Approximate values: calculated results with some random noise added.

The short answer is that the approximate r²SCAN+rVV10 with HSE06 band edges valence band step from MgTe to Na2O for Fm-3m Na2O(111) on P63mc MgTe(10-10) is about 0.60 eV.
What does approximate r²SCAN+rVV10 with HSE06 band edges give for the valence band step from ZrO2 to CdAs2O6 of the trigonal CdAs2O6 (10-10)/cubic ZrO2 (110) heterointerface? about -0.96 eV.
What does approximate r²SCAN+rVV10 with HSE06 band edges give for the valence band step from Ga4GeO8 to HfS2 of the trigonal HfS2 (0001)/monoclinic Ga4GeO8 (001) heterointerface? about 1.7 eV.
The approximate r²SCAN+rVV10 with HSE06 band edges value of the valence band step from KYS2 to CsAgO for the tetragonal CsAgO (110)/rhombohedral KYS2 (10-14) heterointerface is about -0.07 eV.
The approximate r²SCAN+rVV10 with HSE06 band edges value of the valence band step from TiO2 to BaMg2As2 for P-3m1 BaMg2As2(10-11) on P42/mnm TiO2(100) is 2.70 eV.
Evaluating the valence band step from GdInO3 to InGaP2 for the tetragonal InGaP2 (100) [zincblende (110)]/hexagonal GdInO3 (11-20) heterointerface (remark: 4f levels left out) with approximate r²SCAN+rVV10 with HSE06 band edges gives 1.89 eV.
Result for P21/c La2Si2O7(001) on R-3 CaSnF6(01-12), approximate r²SCAN+rVV10 with HSE06 band edges level, valence band step from CaSnF6 to La2Si2O7: 3.86 eV.
If approximate r²SCAN+rVV10 with HSE06 band edges is used for the hexagonal MoTe2 (0001)/tetragonal Ba4As2O (001) heterointerface, the resulting valence band step from Ba4As2O to MoTe2 is -0.89 eV.
